Values estimated by a neural network for materials that may not exist.

With ML-DFT (r2SCAN), we obtain for a (101̄0) slab of TmIrSn (space group P6̄2m) an E_surf of 1.5 J/m^2.

With ML-DFT (r2SCAN), we obtain for a (101̄0) slab of Mg₂GeN (space group P6₃/mmc) a workfunction of 3.4 eV.

With ML-DFT (r2SCAN), we obtain for LaMg₃As₃ (space group P1) a m_h of 0.7 m0.

Calculations on CoSi on c-BN(001) with ML-r2SCAN with HSE06 band edges (remark: this method failed a lab check) yield a Schottky barrier Φ_n of 3.1 eV.

With ML-r2SCAN+U, we obtain for LiNiAlF₆ (space group P4₂nm) an estimated electronic band gap of 5.4 eV.

Calculations on the Al(111)–SrHfO₃(001) interface with ML-r2SCAN+rVV10 (remark: this method failed a lab check) yield an ideal work of separation of 1.3 J/m^2.

With ML-DFT (r2SCAN), we obtain for a pair of Si_Ta and Ta_Si antisite defects in Ta₂SiC (space group P6₃/mmc) (charge: 0) a formation energy of a close antisite pair of 5.2 eV.

With ML-DFT (PBEsol), we obtain for FePd₅ (space group Cmmm) a resistivity ρ at 300 K of 5 uOhm cm.